Surrogate-model predictions

When diffusing Pt interstitials in the +1 charge state in Cu2O (cuprite) is calculated with estimated r2SCAN, the migration barrier is 0.78 eV.

We ran ML-HSE06 on the +4 state of mobile interstitial W in ZnTe (F-43m) (zinc-blende) and found that its energy barrier for diffusion (excluding formation) is 1.61 eV.

When interstitial Mn atoms in charge state +1 in HfZrO4 (Pc) (ordered ferroelectric) is calculated with surrogate r2SCAN, the migration barrier is 2.05 eV.

We ran surrogate r2SCAN on interstitially diffusing He in the +2 charge state in AlN (P63mc) (wurtzite) and found that its migration energy is 1.85 eV.

We ran ML-estimated HSE06 on Ni_i in charge state +2 in SiC (4H) and found that its diffusion barrier is 2.44 eV.

We ran ML-predicted r2SCAN on N migration by the interstitial mechanism in Co (P63/mmc) (hcp) and found that its migration enthalpy is 1.2 eV.

When Cd_i(0) in BN (zinc-blende) is calculated with surrogate r2SCAN, the rate-limiting migration barrier is 1.43 eV.

We ran ML-estimated r²SCAN on vanadium diffusing interstitially in zinc-blende InP (q=+1) and found that its migration barrier is 1.04 eV.

When the As_Hf-V_Hf pair in charge state -3 in polar orthorhombic HfO2 is calculated with surrogate HSE06, the kinetic barrier to long-range diffusion is 3.04 eV.